Pd4PTe3 (I4/mmm) by ML-r2SCAN+rVV10 → density of states at the Fermi energy 0.51 per eV per atom
Ni3ZrN (Pm-3m) by ML-r²SCAN → density of states at the Fermi energy 0.65 per eV per atom
ZnRhLiSi (F-43m) by ML-r²SCAN → density of states at the Fermi energy 0.35 per eV per atom
Zr3Si2C2 (P-3m1) by ML-r²SCAN → density of states at the Fermi energy 0.24 per eV per atom